Surrogate-model predictions for known or invented materials

With ML-r²SCAN+rVV10, we obtain for the Rh(001)/Sn-terminated Ti2SnC(0001) interface (remark: this method failed a lab check) a separation work of 4.26 J m⁻².